Task: estimate the ML-r²SCAN+rVV10 with HSE06 band edges result for tetragonal TiAl$_3$(112) on a cubic TiPtGe(110) substrate (remark: this method failed a lab check).
Answer: Schottky barrier to the conduction band 0.90 eV